Surrogate-model predictions

formula & theory & remark & work of separation [J/m²] \\
\hline
titanium dioxide (110) [P4$_2$/mnm] deposited on tetragonal potassium tetrachloropalladate(II) (100) & surrogate r2SCAN+rVV10 & - & 0.22 \\
orthorhombic palladium monogermanide (111) deposited on tetragonal niobium phosphide (001) & surrogate r2SCAN+rVV10 & - & 3.5 \\
cubic HoMg(100) deposited on tetragonal Nb$_5$Se$_4$(110) & surrogate r2SCAN+rVV10 & - & 2.01 \\
tetragonal Ti$_5$Si$_4$(100) deposited on cubic calcium telluride (100) & surrogate r2SCAN+rVV10 & this method failed a lab check: work of separation & 1.09 \\
R-3m RbLuSe2(10-14) on Pm-3m K3OI(110) & surrogate r2SCAN+rVV10 & - & 0.25 \\
Fm-3m Co2FeAl(111) on Cmcm Ta3N5(001) & surrogate r2SCAN+rVV10 & this method failed a lab check: work of separation & 2.83 \\
cubic lanthanum antimonide (100) deposited on cubic Mo$_3$Al$_2$C(100) & surrogate r2SCAN+rVV10 & - & 2.28 \\
Im-3m Ta(110) on Fm-3m KBr(100) & surrogate r2SCAN+rVV10 & this method failed a lab check: work of separation & 0.42 \\